# Estimates from a network trained on simulations for materials that may not exist

amorphous 48.3ZnO–39.3MgO–12.4In2O3 (mol%) by ML-r2SCAN+rVV10 (remark: a learned potential made the glass) → per-atom formation energy -2.0 eV atom⁻¹
amorphous Pb20Se80 by ML-r2SCAN+rVV10 (remark: a learned potential made the glass) → per-atom formation energy -0.1 eV atom⁻¹
amorphous 43.5Al2O3–30.4In2O3–26.1WO3 (mol%) by ML-r2SCAN+rVV10 (remark: a learned potential made the glass) → per-atom formation energy -2.5 eV atom⁻¹
amorphous 60Lu2O3–29Ga2O3–11B2O3 (mol%) by ML-r2SCAN+rVV10 (remark: a learned potential made the glass) → per-atom formation energy -3.1 eV atom⁻¹
amorphous Zr80Ba15Si5 oxynitride with 47% N by ML-r2SCAN+rVV10 (remark: a learned potential made the glass) → per-atom formation energy -2.6 eV atom⁻¹
amorphous Fe80Si8Ta7P5 by ML-r²SCAN (remark: a learned potential made the glass) → per-atom formation energy 0.0 eV atom⁻¹
amorphous 38SiO2–31MgO–31HfO2 (mol%) by ML-r2SCAN+rVV10 (remark: a learned potential made the glass) → per-atom formation energy -3.2 eV atom⁻¹
amorphous Sr23In16Se61 by ML-r2SCAN+rVV10 (remark: a learned potential made the glass) → per-atom formation energy -1.1 eV atom⁻¹
amorphous 48.1Y2O3–51.9GeO2 (mol%) by ML-r2SCAN+rVV10 (remark: a learned potential made the glass) → per-atom formation energy -3.1 eV atom⁻¹
amorphous Si79Mg21 oxynitride with 50% N by ML-r2SCAN+rVV10 (remark: a learned potential made the glass) → per-atom formation energy -2.0 eV atom⁻¹
amorphous Sb10Mg7Te83 by ML-r2SCAN+rVV10 (remark: a learned potential made the glass) → per-atom formation energy 0.0 eV atom⁻¹
amorphous 76.8ZnO–15.1SnO2–5.9Al2O3–2.2Ga2O3 (mol%) by ML-r2SCAN+rVV10 (remark: a learned potential made the glass) → per-atom formation energy -1.8 eV atom⁻¹
amorphous Ag42Bi32Sn26 by ML-r2SCAN+rVV10 (remark: a learned potential made the glass) → per-atom formation energy 0.1 eV atom⁻¹
amorphous 51.9ZnO–20.7In2O3–17Ga2O3–10.4Al2O3 (mol%) by ML-r2SCAN+rVV10 (remark: a learned potential made the glass) → per-atom formation energy -2.0 eV atom⁻¹
amorphous Ge87Ni8Al5 oxide by ML-r2SCAN+rVV10 (remark: a learned potential made the glass) → per-atom formation energy -1.8 eV atom⁻¹
amorphous Si0.71Y0.29O0.742N0.742 by ML-r2SCAN+rVV10 (remark: a learned potential made the glass) → per-atom formation energy -2.2 eV atom⁻¹
amorphous 86.6SiO2–10.3WO3–3.1Y2O3 (mol%) by ML-r2SCAN+rVV10 (remark: a learned potential made the glass) → per-atom formation energy -2.9 eV atom⁻¹
amorphous C59B28N13 at 2.727 g/cm³ by ML-r2SCAN+rVV10 (remark: a learned potential made the glass) → per-atom formation energy 0.2 eV atom⁻¹
amorphous Ta48La41Si11 oxide by ML-r2SCAN+rVV10 (remark: a learned potential made the glass) → per-atom formation energy -3.4 eV atom⁻¹
amorphous Si9Te54Se37 by ML-r2SCAN+rVV10 (remark: a learned potential made the glass) → per-atom formation energy 0.0 eV atom⁻¹
amorphous 56.1HfO2–27.4Al2O3–16.6SiO2 (mol%) by ML-r2SCAN+rVV10 (remark: a learned potential made the glass) → per-atom formation energy -3.4 eV atom⁻¹
amorphous 41.1P2O5–45TeO2–14La2O3 (mol%) by ML-r2SCAN+rVV10 (remark: a learned potential made the glass) → per-atom formation energy -2.3 eV atom⁻¹
amorphous 47.9SiO2–45.7HfO2–6.4Al2O3 (mol%) by ML-r2SCAN+rVV10 (remark: a learned potential made the glass) → per-atom formation energy -3.3 eV atom⁻¹
amorphous Sb16Ge16Ag68 by ML-r2SCAN+rVV10 (remark: a learned potential made the glass) → per-atom formation energy 0.2 eV atom⁻¹
amorphous Si54H20N26 (density 2.199 g/cm³) by ML-r2SCAN+rVV10 (remark: a learned potential made the glass) → per-atom formation energy -0.4 eV atom⁻¹
amorphous 90.1ZnO–9.9In2O3 (mol%) by ML-r2SCAN+rVV10 (remark: a learned potential made the glass) → per-atom formation energy -1.6 eV atom⁻¹
amorphous 75ZrO2–25SnO2 (mol%) by ML-r2SCAN+rVV10 (remark: a learned potential made the glass) → per-atom formation energy -3.2 eV atom⁻¹
amorphous Al82Hf10Si8 oxynitride with 65% N by ML-r2SCAN+rVV10 (remark: a learned potential made the glass) → per-atom formation energy -2.0 eV atom⁻¹
amorphous Si59B32Ga9 oxide by ML-r2SCAN+rVV10 (remark: a learned potential made the glass) → per-atom formation energy -2.7 eV atom⁻¹
amorphous As27Te35Se38 by ML-r2SCAN+rVV10 (remark: a learned potential made the glass) → per-atom formation energy 0.0 eV atom⁻¹
amorphous 62.1TiO2–21.4Ga2O3–16.6In2O3 (mol%) by ML-r2SCAN+rVV10 (remark: a learned potential made the glass) → per-atom formation energy -2.6 eV atom⁻¹
amorphous 79.8SiO2–15.6Al2O3–4.6WO3 (mol%) by ML-r2SCAN+rVV10 (remark: a learned potential made the glass) → per-atom formation energy -3.0 eV atom⁻¹